Machine-learning estimates, not calculations

* θ-Al2O3 (space group C2/m), single Ga atom replacing Al directly beside interstitial N: ML-predicted HSE06 (remark: shallow levels aren't counted) transition level above valence band (+1/0) 2.35 eV
* baddeleyite-type HfO2, sodium on the hafnium site beside an I_O substitution: surrogate HSE06 (remark: shallow levels aren't counted) +4/+2 transition level relative to the CBM (downward) 4.92 eV
* 3C-SiC, S on the C site beside P on the Si site: ML-HSE06 binding energy evaluated at the conduction band's bottom -0.18 eV